Calculated results with some random noise added

Within approximate HSE06 hybrid DFT, the (La<sub>Hf</sub>–Lu<sub>Hf</sub>) defect complex in monoclinic HfO<sub>2</sub> (remark: the host may rearrange around La_Hf–Lu_Hf(+1); the host may rearrange around La_Hf(+1)) is found to have a pair binding energy for (La<sub>Hf</sub>-Lu<sub>Hf</sub>)<sup>+</sup> formed from La<sub>Hf</sub><sup>+</sup> + Lu<sub>Hf</sub><sup>0</sup> (isolated defects minus complex) of 1.23 eV. C on Al's site next to Ti on Al's site in alpha-Al2O3 (space group R-3c) was studied in approximate HSE06 hybrid DFT (remark: C_Al–Ti_Al(0) has rearranged away from the named sites), where its pair binding energy for (C<sub>Al</sub>-Ti<sub>Al</sub>)<sup>0</sup> formed from C<sub>Al</sub><sup>0</sup> + Ti<sub>Al</sub><sup>0</sup> (isolated defects minus complex) equals 1.05 eV. Within approximate r2SCAN meta-GGA, Si migration by the interstitial mechanism in InGaZnO4 (space group P2/m) (ordered crystalline, charge +4) (remark: In r2SCAN a form with the displaced host atom further from the guest, or the host further rearranged, lies up to 0.4 eV below the lowest compact form) is found to have a migration barrier along [0 1 0] of 1.94 eV. Within approximate r2SCAN meta-GGA, diffusion of interstitial Cl in bixbyite Y<sub>2</sub>O<sub>3</sub> (space group Ia-3) (charge state -1) is found to have a 3D migration barrier of 1.56 eV. The (N<sub>O</sub>–H<sub>i</sub>) defect complex in m-ZrO<sub>2</sub> was studied in approximate HSE06 hybrid DFT, where its pair binding energy for (N<sub>O</sub>-H<sub>i</sub>)<sup>2-</sup> formed from N<sub>O</sub><sup>-</sup> + H<sub>i</sub><sup>-</sup> (isolated defects minus complex) equals -0.09 eV. Pt migration by the interstitial mechanism in InP (space group F-43m) (zinc-blende, charge 0) was studied in approximate HSE06 hybrid DFT, where its 3D migration barrier equals 1.12 eV. In on Sn's site next to In on Sn's site in rutile SnO2 (space group P42/mnm) was studied in approximate HSE06 hybrid DFT, where its pair binding energy for neutral defects (isolated defects minus complex) equals 1.02 eV. The (F<sub>O</sub>–La<sub>Zr</sub>) defect complex in ZrSiO<sub>4</sub> (space group I4<sub>1</sub>/amd) was studied in approximate HSE06 hybrid DFT, where its (0/+) defect level below the bottom of the conduction band equals 6.23 eV. Within approximate HSE06 hybrid DFT, Y on Zr's site next to a vacancy of O in HfZrO4 (space group Pc) (an ordered alloy) is found to have a pair binding energy for (Y<sub>Zr</sub>-V<sub>O</sub>)<sup>3-</sup> formed from Y<sub>Zr</sub><sup>-</sup> + V<sub>O</sub><sup>2-</sup> (isolated defects minus complex) of -0.3 eV. Within approximate HSE06 hybrid DFT, the (N<sub>O</sub>–N<sub>O</sub>) defect complex in rhombohedral perovskite LaAlO<sub>3</sub> is found to have a (0/+) defect level above the top of the valence band of 2.53 eV. Within approximate HSE06 hybrid DFT, the (As<sub>Si</sub>–N<sub>C</sub>) defect complex in 4H-SiC is found to have a pair binding energy for E<sub>F</sub> at the CBM (isolated defects minus complex) of 1.46 eV. Within approximate HSE06 hybrid DFT, a vacancy of N next to a vacancy of Si in Si2N2O (space group Cmc21) (remark: v_N–v_Si can rearrange into a lower defect; v_N(+3) can rearrange into a lower defect; v_N can rearrange into a lower defect; a lower state of v_Si(+1) may be missing; v_Si can rearrange into a lower defect) is found to have a pair binding energy for E<sub>F</sub> at the VBM (isolated defects minus complex) of 0.76 eV. Within approximate HSE06 hybrid DFT, the (Hf<sub>Ge</sub>–N<sub>O</sub>) defect complex in alpha-quartz GeO<sub>2</sub> is found to have a pair binding energy for (Hf<sub>Ge</sub>-N<sub>O</sub>)<sup>+</sup> formed from Hf<sub>Ge</sub><sup>0</sup> + N<sub>O</sub><sup>+</sup> (isolated defects minus complex) of 0.44 eV. Within approximate HSE06 hybrid DFT, Se on Si's site next to interstitial H in diamond cubic Si (space group Fd-3m) is found to have a pair binding energy for (Se<sub>Si</sub>-H<sub>i</sub>)<sup>0</sup> formed from Se<sub>Si</sub><sup>+</sup> + H<sub>i</sub><sup>-</sup> (isolated defects minus complex) of 1.46 eV. Si migration by the interstitial mechanism in Y3Al5O12 (space group Ia-3d) (garnet, charge +2) was studied in approximate r2SCAN meta-GGA (remark: 1 of the search's elastic bands or relaxations gave no result, which could hide a lower path; In r2SCAN a form with the displaced host atom further from the guest, or the host further rearranged, lies up to 0.4 eV below the lowest compact form), where its 3D migration barrier equals 1.6 eV. The (S<sub>Ge</sub>–V<sub>Ge</sub>) defect complex in diamond-cubic Ge was studied in approximate HSE06 hybrid DFT, where its pair binding energy for neutral defects (isolated defects minus complex) equals 2.56 eV. Within approximate HSE06 hybrid DFT, the (P<sub>C</sub>–Sn<sub>C</sub>) defect complex in cubic diamond (C) is found to have a pair binding energy for neutral defects (isolated defects minus complex) of -1.8 eV. Within approximate HSE06 hybrid DFT, the (C<sub>B</sub>–V<sub>B</sub>) defect complex in cubic BN is found to have a pair binding energy for (C<sub>B</sub>-V<sub>B</sub>)<sup>-</sup> formed from C<sub>B</sub><sup>+</sup> + V<sub>B</sub><sup>2-</sup> (isolated defects minus complex) of 1.24 eV. Within approximate HSE06 hybrid DFT, the (Mg<sub>Si</sub>–V<sub>N</sub>) defect complex in β-Si<sub>3</sub>N<sub>4</sub> is found to have a pair binding energy for neutral defects (isolated defects minus complex) of 5.04 eV. Within approximate r2SCAN meta-GGA, Co migration by the interstitial mechanism in Ga2O3 (space group C2/m) (β-phase, charge +1, unpaired electrons: 2) is found to have a migration barrier along [0 1 0] of 0.05 eV. C on N's site next to Mn on Ga's site in wurtzite GaN (space group P63mc) was studied in approximate HSE06 hybrid DFT, where its pair binding energy for (C<sub>N</sub>-Mn<sub>Ga</sub>)<sup>+</sup> formed from C<sub>N</sub><sup>0</sup> + Mn<sub>Ga</sub><sup>+</sup> (isolated defects minus complex) equals 1.74 eV. The (C<sub>N</sub>–Hf<sub>Al</sub>) defect complex in wurtzite AlN was studied in approximate HSE06 hybrid DFT, where its (+/3+) defect level above the top of the valence band equals -0.17 eV. Within approximate r2SCAN meta-GGA, Al migration by the vacancy mechanism in Ag (space group Fm-3m) (fcc, on Ag's site, paired with a vacancy of Ag) is found to have a 3D migration barrier of 0.8 eV. The (F<sub>O</sub>–V<sub>O</sub>) defect complex in alpha-SnO was studied in approximate HSE06 hybrid DFT, where its pair binding energy for neutral defects (isolated defects minus complex) equals -0.14 eV.